Neural-network predictions for possibly hypothetical materials (not first-principles results).

Calculations on the (100) surface of KNa4CuO2Se [P4/mmm] with ML-DFT-r2SCAN yield an ionization energy of 2.6 eV.

Calculations on the (101) Al$_7$BSb$_4$N$_4$ surface [Fddd] with ML-r²SCAN+rVV10 yield an ionization energy of 4.7 eV.

Calculations on the (100) B1 aluminum nitride surface with ML-r²SCAN+U yield an ionization energy of 4.9 eV.

Calculations on the (010) surface of MgBe2Se3 [Cc] with ML-DFT-r2SCAN yield an ionization energy of 6.3 eV.